Machine-learning estimates, not calculations

Task: estimate the estimated r2SCAN+rVV10 result for MgPd (100) on a Zr₂Se (010) substrate.
Answer: interfacial work of separation 3.03 J/m2

Task: estimate the estimated r2SCAN+rVV10 result for cubic La (100) on a NiSi (011) substrate.
Answer: interfacial work of separation 3.11 J/m2

Q: What does estimated r2SCAN+rVV10 give for body-centered cubic W (100) on a TaB₂ (101̄1) substrate?
A: The interfacial work of separation is 4.53 J/m2.

Q: What does estimated r2SCAN+rVV10 give for Hf₅Te₄ (110) on a HfB₁₂ (100) substrate?
A: The interfacial work of separation is 1.97 J/m2.

Task: estimate the estimated r2SCAN+rVV10 result for Ti₈C₅ (0001) on a CsH (100) substrate (remark: this method failed a lab check: work of separation).
Answer: interfacial work of separation 1.41 J/m2

Task: estimate the estimated r2SCAN+rVV10 result for I-42m V3S(110) on I-42m Ag2BaGeS4(001) (remark: this method failed a lab check: work of separation).
Answer: interfacial work of separation 1.45 J/m2

Q: What does estimated r2SCAN+rVV10 give for FeCo (110) on a ThNi₂ (101̄0) substrate?
A: The interfacial work of separation is 3.81 J/m2.

Task: estimate the estimated r2SCAN+rVV10 result for cubic C (111) on a ZrSiO₄ (100) substrate.
Answer: interfacial work of separation 1.73 J/m2

Q: What does estimated r2SCAN+rVV10 give for Zr₅Te₄ (110) on an AlN (101̄0) substrate (remark: this method failed a lab check: work of separation)?
A: The interfacial work of separation is 1.06 J/m2.

Task: estimate the estimated r2SCAN+rVV10 result for TbHg (111) on a HfTe₂ (0001) substrate.
Answer: interfacial work of separation 1.49 J/m2

Task: estimate the estimated r2SCAN+rVV10 result for YCo₅ (101̄0) on a NbP (101) substrate.
Answer: interfacial work of separation 3.9 J/m2

Task: estimate the estimated r2SCAN+rVV10 result for I4/mmm WSi2(001) on Pca21 ZrO2(100) (remark: this method failed a lab check: work of separation).
Answer: interfacial work of separation 1.9 J/m2

Task: estimate the estimated r2SCAN+rVV10 result for Ag₃Sn (100) on a Pt₂Si (112) substrate.
Answer: interfacial work of separation 2.27 J/m2

Q: What does estimated r2SCAN+rVV10 give for NiSi (001) on an Ir (110) substrate?
A: The interfacial work of separation is 4.85 J/m2.

Task: estimate the estimated r2SCAN+rVV10 result for KBr (100) on a CsHgF₃ (100) substrate.
Answer: interfacial work of separation 0.94 J/m2

Q: What does estimated r2SCAN+rVV10 give for Ag (111) on a CaMg₂As₂ (0001) substrate (remark: this method failed a lab check: work of separation)?
A: The interfacial work of separation is 1.12 J/m2.

Q: What does estimated r2SCAN+rVV10 give for Rh (100) on a Ru₅Si₃ (010) substrate?
A: The interfacial work of separation is 5.06 J/m2.

Task: estimate the estimated r2SCAN+rVV10 result for RbTbSe₂ (0001) on a HfS₂ (0001) substrate.
Answer: interfacial work of separation 0.33 J/m2

Task: estimate the estimated r2SCAN+rVV10 result for Ti₅Si₄ (001) on a LuNbO₄ (110) substrate (remark: this method failed a lab check: work of separation).
Answer: interfacial work of separation 1.79 J/m2

Task: estimate the estimated r2SCAN+rVV10 result for TmTl (111) on a LaH₂ (111) substrate.
Answer: interfacial work of separation 1.5 J/m2

Task: estimate the estimated r2SCAN+rVV10 result for Pa-3 PtP2(110) on C2/m ZnV2O6(201).
Answer: interfacial work of separation 0.8 J/m2

Q: What does estimated r2SCAN+rVV10 give for RuAl (111) on a Dy (0001) substrate?
A: The interfacial work of separation is 4.22 J/m2.

Q: What does estimated r2SCAN+rVV10 give for LaZn₅ (0001) on a SrMg₂Bi₂ (101̄1) substrate (remark: this method failed a lab check: work of separation)?
A: The interfacial work of separation is 1.16 J/m2.

Q: What does estimated r2SCAN+rVV10 give for hexagonal Co (0001) on a Li (111) substrate?
A: The interfacial work of separation is 2.09 J/m2.